# Learned estimates of DFT results (not calculations)

Calculations on MgRh6GaAs3 (P-6m2) with ML-r²SCAN yield a mean interband ε″ (800–2500 nm) of 33.1.
With ML-r²SCAN, we obtain for CsTlO2 (No. 166) a phonon free energy F_ph(100 K) of 30.6 meV per atom.
Calculations on RbK(OH)Br (No. 2) with ML-r²SCAN + spin-orbit coupling yield a spin splitting ΔE_VB of 0.00 meV.
Calculations on YRuAl2 (No. 225) with ML-r²SCAN yield a real relative permittivity (n² − k²) at 633 nm of 4.0.
Calculations on Cu3Se (No. 160) with ML-r²SCAN+rVV10 yield a Debye temperature θ_D of 236 K.
With ML-r²SCAN, we obtain for the (011) surface of Ba3Sn4Ge6 (P21/m) an estimated band gap at the surface of 0.22 eV.
Calculations on Ca2Ag14Sn4PtAu (No. 156) with ML-r²SCAN+rVV10 yield a D(E_F) with spin-orbit interaction of 0.331 per eV per atom.
Calculations on Mg3Cu2Ga3 (No. 63) with ML-r²SCAN yield an optical absorption per unit volume of a small spherical particle in water between 400 and 700 nm of 12.7 μm²/μm³.
With ML-r²SCAN+rVV10, we obtain for cubic BAs(110) on an orthorhombic La2TiO5(001) substrate an interface dipole potential of 2.20 eV.
With ML-r²SCAN, we obtain for W2FeAl2Si4 (No. 139) a universal anisotropy index A^U of 0.165.
With ML-r²SCAN, we obtain for TiGe2O4 (No. 135) (T = 300 K) a lattice thermal conductivity of 4.6 W/m·K.
Calculations on Ti2Ru2GaSb (No. 122) with ML-r²SCAN yield a hole effective mass along [001] of 1.12 mₑ.
Calculations on MgGa2F6 (No. 15) with ML-HSE yield an electronic polarisability of 8.8 Å³ per formula unit.
Calculations on Ni2ZrO4 (C2) with ML-r²SCAN+U yield an estimated band gap including spin-orbit coupling of 2.99 eV.
Calculations on Zr6Mn4Ga2P3 (No. 83) with ML-r²SCAN yield a longitudinal wave velocity of 5.82 km s⁻¹.
With ML-r²SCAN, we obtain for CaMg2AgGa (No. 123) an electronic DOS at the Fermi energy of 0.410 per eV per atom.